Estimated by a model fitted to DFT

* wurtzite-structured beryllium oxide (11$\bar{2}$0)/Pt$_{3}$Sn (111) interface: surrogate r²SCAN+rVV10 (remark: this method failed a lab check: a work of adhesion's change between two substrates) ideal work of separation 0.58 J/m²
* NbIr$_{3}$ (111)/dysprosium dihydride (111) interface: surrogate r²SCAN+rVV10 ideal work of separation 3.12 J/m²
* CrB-structured vanadium monoboride (101)/lithium (110) interface: surrogate r²SCAN+rVV10 (remark: this method has passed no lab check, and failed one on pairs that react) ideal work of separation 2.34 J/m²
* Ti$_{3}$InN (110)/lead telluride (110) interface: surrogate r²SCAN+rVV10 (remark: this method failed a lab check: work of separation) ideal work of separation 1.9 J/m²
* LiRhO$_{2}$ (0001)/Ba$_{2}$BiSbO$_{6}$ (10$\bar{1}$1) interface: surrogate r²SCAN+rVV10 ideal work of separation 1.5 J/m²
* nickel (100)/zinc fluoride (101) interface: surrogate r²SCAN+rVV10 (remark: this method failed a lab check: work of separation) ideal work of separation 1.01 J/m²
* Ti$_{5}$Se$_{4}$ (100)/silicon (111) interface: surrogate r²SCAN+rVV10 (remark: this method failed a lab check: work of separation) ideal work of separation 1.41 J/m²
* Hf$_{3}$AlN (001)/BaCu$_{2}$O$_{2}$ (100) interface: surrogate r²SCAN+rVV10 (remark: this method failed a lab check: work of separation) ideal work of separation 2.2 J/m²
* gadolinium antimonide (100)/Ba$_{2}$ZrS$_{4}$ (001) interface: surrogate r²SCAN+rVV10 (remark: this method failed a lab check: work of separation) ideal work of separation 0.91 J/m²
* antifluorite-structured sodium oxide (110)/strontium (111) interface: surrogate r²SCAN+rVV10 (remark: this method failed a lab check: a work of adhesion's change between two substrates) ideal work of separation 1.02 J/m²
* CuAu (101)/nickel subsulfide (10$\bar{1}$1) interface: surrogate r²SCAN+rVV10 ideal work of separation 1.52 J/m²
* ruthenium diboride-structured ruthenium diboride (110)/osmium (0001) interface: surrogate r²SCAN+rVV10 (remark: this method has passed no lab check, and failed one on pairs that react) ideal work of separation 4.47 J/m²
* yttrium antimonide (100)/indium bismuthide (001) interface: surrogate r²SCAN+rVV10 ideal work of separation 0.47 J/m²
* PtIn$_{2}$ (111)/gallium (001) interface: surrogate r²SCAN+rVV10 ideal work of separation 1.59 J/m²
* tantalum diboride (10$\bar{1}$2)/Ba$_{2}$ZnBi$_{2}$ (010) interface: surrogate r²SCAN+rVV10 (remark: this method failed a lab check: work of separation) ideal work of separation 1.56 J/m²
* Cu(111) on Si-ended Mo5Si3(110) (W5Si3 structure): surrogate r²SCAN+rVV10 (remark: this method has passed no lab check, and failed one on pairs that react) ideal work of separation 3.12 J/m²
* Pm-3m K3AuO(110) on Pm-3m ScF3(110): surrogate r²SCAN+rVV10 ideal work of separation 0.5 J/m²
* copper (111)/yttrium monosilicide (111) interface: surrogate r²SCAN+rVV10 ideal work of separation 2.49 J/m²
* Fm-3m Au(111) on I4/mmm Gd2BiO2(101): surrogate r²SCAN+rVV10 ideal work of separation 1.26 J/m²
* ferroelectric orthorhombic hafnium oxide (110)/lead metaantimonate (10$\bar{1}$1) interface: surrogate r²SCAN+rVV10 ideal work of separation 1.77 J/m²
* NbRu (111)/indium phosphide (110) interface: surrogate r²SCAN+rVV10 (remark: this method failed a lab check: work of separation) ideal work of separation 2.85 J/m²
* Pm (0001)/magnesium bromide (0001) interface: surrogate r²SCAN+rVV10 (remark: this method failed a lab check: work of separation) ideal work of separation 0.73 J/m²
* fluorite-structured lead fluoride (111)/silver (111) interface: surrogate r²SCAN+rVV10 (remark: this method failed a lab check: a work of adhesion's change between two substrates) ideal work of separation 0.57 J/m²
* PdCu$_{3}$ (110)/Pd$_{16}$S$_{7}$ (110) interface: surrogate r²SCAN+rVV10 ideal work of separation 3.17 J/m²
* Hf$_{3}$AlN (021)/tungsten carbide (10$\bar{1}$0) interface: surrogate r²SCAN+rVV10 ideal work of separation 5.03 J/m²
* TbHg (100)/molybdenum (110) interface: surrogate r²SCAN+rVV10 ideal work of separation 3.39 J/m²
* silver chloride (100)/Ba$_{2}$ZrO$_{4}$ (001) interface: surrogate r²SCAN+rVV10 ideal work of separation 0.65 J/m²
* Pm-3m ZrIr3(111) on Pm-3m ScAl3(111): surrogate r²SCAN+rVV10 ideal work of separation 4.93 J/m²
* I4/mmm NbPd3(112) on Fd-3m Si(111): surrogate r²SCAN+rVV10 (remark: this method failed a lab check: work of separation) ideal work of separation 3.38 J/m²
* Sc$_{5}$Ge$_{3}$ (10$\bar{1}$0)/potassium magnesium fluoride (100) interface: surrogate r²SCAN+rVV10 (remark: this method failed a lab check: work of separation) ideal work of separation 0.89 J/m²
* cobalt disilicide (111)/rhodium (110) interface: surrogate r²SCAN+rVV10 ideal work of separation 4.41 J/m²
* dysprosium dihydride (111)/yttrium diboride (10$\bar{1}$1) interface: surrogate r²SCAN+rVV10 ideal work of separation 1.77 J/m²